Properties predicted by machine learning for known or invented materials (not calculations):

| Compound | Functional | Remark | Young's modulus [GPa] |
|---|---|---|---|
| amorphous Ge32Sb24S44 | ML-r2SCAN+rVV10 | a learned potential made the glass | 30.2 |
| melt-quenched amorphous B0.76Al0.24O1.5 | ML-r2SCAN+rVV10 | a learned potential made the glass | 44.2 |
| amorphous Zr56Al30Sc14 oxynitride with 45% N | ML-r2SCAN+rVV10 | a learned potential made the glass | 152 |
| melt-quenched amorphous Si0.72Ti0.19Al0.09O1.955 | ML-r2SCAN+rVV10 | a learned potential made the glass | 66 |
| amorphous Zr50Mo42Ti8 oxide | ML-r2SCAN+rVV10 | a learned potential made the glass | 82 |
| melt-quenched amorphous Co47H44O4Si5 (density 1.908 g/cm³) | ML-r2SCAN+rVV10 | a learned potential made the glass | 116 |
| amorphous Si45Ge11Ba44 | ML-r2SCAN+rVV10 | a learned potential made the glass | 34.2 |
| melt-quenched amorphous Ge13Se63Te24 | ML-r2SCAN+rVV10 | a learned potential made the glass | 14.9 |
| melt-quenched amorphous AlSiOxNy (Al:Si = 80:20, O:N = 55:45) | ML-r2SCAN+rVV10 | a learned potential made the glass | 192 |
| amorphous Al49Fe15C36 at 3.017 g/cm³ | ML-r2SCAN+rVV10 | a learned potential made the glass | 260 |
| Si$_{0.86}$Ga$_{0.14}$O$_{x}$ glass | ML-r2SCAN+rVV10 | a learned potential made the glass | 65 |
| melt-quenched amorphous Sn0.68Mg0.18Al0.14O1.75 | ML-r2SCAN+rVV10 | a learned potential made the glass | 134 |
| a-Co26Nb27Ti47 | ML-DFT (r2SCAN) | a learned potential made the glass; the modulus is about 15% above a fully relaxed glass's | 104 |
| melt-quenched amorphous La0.45Hf0.45Pb0.1O1.675 | ML-r2SCAN+rVV10 | a learned potential made the glass | 93 |
| amorphous Na42Ge35Si23 oxide | ML-r2SCAN+rVV10 | a learned potential made the glass | 49.8 |
| melt-quenched amorphous C91Hf9 (density 3.115 g/cm³) | ML-r2SCAN+rVV10 | a learned potential made the glass | 601 |
| amorphous Co61Ta39 oxide | ML-r2SCAN+rVV10 | a learned potential made the glass | 96 |
| a-Sc81Zn19 | ML-DFT (r2SCAN) | a learned potential made the glass; the modulus is about 15% above a fully relaxed glass's | 55 |
| melt-quenched amorphous Zr0.83Y0.17O1.915 | ML-r2SCAN+rVV10 | a learned potential made the glass | 137 |
| amorphous La22Sb35S43 | ML-r2SCAN+rVV10 | a learned potential made the glass | 37.6 |
| melt-quenched amorphous Si0.93Sr0.04Ge0.03O1.96 | ML-r2SCAN+rVV10 | a learned potential made the glass | 66 |
| amorphous Si64Zr28Mg8 oxynitride with 36% N | ML-r2SCAN+rVV10 | a learned potential made the glass | 128 |
| melt-quenched amorphous HfAlOxNy (Hf:Al = 73:27, O:N = 58:42) | ML-r2SCAN+rVV10 | a learned potential made the glass | 167 |
| amorphous Zn38In32Si21Sn9 oxide | ML-r2SCAN+rVV10 | a learned potential made the glass | 96 |